Estimates, from a fitted model

Each compound, then its ML-estimated bulk modulus [GPa]
FeMnSr2S6 (space group No. 14): 53
BaCsF3: 36.6
Ti4CaO9: 168
VCuO2: 154
EuLi3S3O12: 48.4
Cr2Sc5Si: 80
EuCrHO5: 69
Ge2PbO4: 59
Cu0.1Cd0.9Mn7O12: 189
Zn2LaSbN4: 128
GaRhTe2: 53
TiCr2S4: 76
CoAl8Mn2: 113
TmAlO4: 193
HfGe6: 95
Pr2Al2CdO7: 171
Bi4Se1.77S1.23: 45.6
HgTe0.6S0.4: 52
Cd6Ge3IrRuO16: 130
ScCrGa2O6: 193
GaNiFe: 141
AlIO: 28.7
AgH: 55
NdMnH14Al3: 43.0